Machine-learning estimates, not calculations

1. orthorhombic perovskite SrNbO$_{3}$(100)/body-centered cubic V(110) stack: ML-r²SCAN+rVV10 work of separation 2.88 J/m^2
2. cubic TmAu(100)/CsCl-type VTc(100) stack: ML-r²SCAN+rVV10 work of separation 3.7 J/m^2
3. cubic RuAl(100)/hexagonal TiSe(10-10) stack: ML-r²SCAN+rVV10 work of separation 4.09 J/m^2
4. cubic InP(110)/t-ZrO$_{2}$(100) stack: ML-r²SCAN+rVV10 work of separation 0.58 J/m^2
5. CrB-type NiB(010)/MgCu2-type HfMo$_{2}$(111) stack: ML-r²SCAN+rVV10 work of separation 4.21 J/m^2
6. I4/m Ti4O5(101) on Im-3m W(111): ML-r²SCAN+rVV10 work of separation 4.36 J/m^2
7. I4/m Nb5Se4(110) on P63/mmc Be(10-11): ML-r²SCAN+rVV10 work of separation 1.37 J/m^2
8. orthorhombic ZrSi(001)/cubic C(100) stack: ML-r²SCAN+rVV10 (remark: this method failed a lab check: work of separation) work of separation 5.27 J/m^2
9. hexagonal Cd(10-11)/hexagonal WB$_{2}$(0001) stack: ML-r²SCAN+rVV10 work of separation 3.03 J/m^2
10. cubic HfB$_{12}$(110)/tetragonal Nb$_{5}$Si$_{3}$(110) stack: ML-r²SCAN+rVV10 work of separation 4.62 J/m^2
11. cubic CsAu(110)/1:2 ordered perovskite Ba$_{3}$MgNb$_{2}$O$_{9}$(11-20) stack: ML-r²SCAN+rVV10 work of separation 0.8 J/m^2
12. hexagonal WN(10-10)/monoclinic SrAl$_{4}$O$_{7}$(100) stack: ML-r²SCAN+rVV10 (remark: this method failed a lab check: work of separation) work of separation 0.92 J/m^2
13. hexagonal Cd(0001)/orthorhombic PdGe(011) stack: ML-r²SCAN+rVV10 work of separation 1.53 J/m^2
14. hexagonal Nb$_{3}$Te$_{4}$(10-10)/cubic LuRh$_{2}$(100) stack: ML-r²SCAN+rVV10 work of separation 2.35 J/m^2
15. hexagonal Hf(10-10)/rhombohedral Y$_{2}$C(10-14) stack: ML-r²SCAN+rVV10 work of separation 2.33 J/m^2
16. rhombohedral Y$_{2}$C(10-14)/hexagonal PtSb(10-11) stack: ML-r²SCAN+rVV10 work of separation 2.84 J/m^2